A fitted model's guesses (not calculations)

Formula	Symmetry	System	Method	Defect's deepest level, from the nearer band edge [eV]
Ba3Lu2O6	I4/mmm	interstitial Ca	ML-r²SCAN, against HSE06's band edges	0.58